Y3SiP3Rh4 (space group Pmmn, orthorhombic) by ML-r2SCAN meta-GGA → estimated VBM–CBM gap 0.0 eV
LaRbSnS5 (space group P21/m, monoclinic) by ML-r2SCAN+rVV10 → estimated VBM–CBM gap 1.5 eV
Sc8CuC4 (space group I4/m) by ML-r2SCAN meta-GGA → estimated VBM–CBM gap 0.0 eV
Sr3CaRh (space group Ima2) by ML-r2SCAN meta-GGA → estimated VBM–CBM gap 0.0 eV